Estimates from a network trained on simulations for materials that may not exist.

Ga on SiGe(110) / ML-r2SCAN with HSE06 band edges (remark: this method failed a lab check) / electron barrier 0.89 eV
F-43m ZnS(110) on Fm-3m K2S(110), fit 2 / ML-r2SCAN+rVV10 with HSE06 band edges / valence offset (film less substrate) 0.29 eV
β-Al1.5Ga0.5O3/β-In0.25Ga1.75O3 on β-In0.5Ga1.5O3(010) / an ML model of a dielectric-dependent hybrid+SOC (remark: this method failed a lab check) / electron barrier from the first layer into the second -1.48 eV
MgBeSi$_2$P$_4$ (I$\bar{4}$), carbon substitutional on phosphorus / an ML model of the study of a defect (r2SCAN, against HSE06's band edges, with one trapped carrier's self-interaction removed) (remark: further charges may be stable) / defect's formation energy in mid-gap, under the growth that favours it 1.91 eV
Cs3InO3 (C2/m), Cs migration by the vacancy mechanism, charge: 3, path: the easiest / ML-HSE06 on a learned potential's paths / migration barrier 0.39 eV
YBi3Si3O12 (I4122) / ML-r2SCAN / formation energy -2.50 eV per atom
BaMgCuGe$_2$(001) (I$\bar{4}$m2) / ML-RPBE / surface energy 0.67 J/m²
La$_4$FeSi$_2$Ni$_6$N (P2$_1$) / ML-r2SCAN, quasi-harmonic to first order / mean linear thermal expansion at 300 K by r2SCAN 10.6 10⁻⁶/K
Sc$_4$Si$_7$ (P$\bar{6}$m2) / ML-PBEsol / bulk modulus 102 GPa
Ca$_4$PtO$_6$ (R$\bar{3}$c), migration of the calcium vacancy, ion charge: 2, path: the easiest / ML-HSE06 on a learned potential's paths / migration barrier 1.24 eV
In$_{0.5625}$Ga$_{0.4375}$As$_{0.0625}$P$_{0.9375}$–Zn$_{0.375}$Cd$_{0.1875}$Mg$_{0.4375}$Se heterointerface, coherently strained to (001)-oriented InP / ML-HSE06+SOC (remark: this method failed a lab check) / hole barrier from the first layer into the second 0.91 eV
amorphous Ta$_{22}$Al$_{5.5}$Si$_{3.1}$O$_{69.4}$ / ML-r2SCAN+rVV10 (remark: a learned potential made the glass) / Young's modulus 89 GPa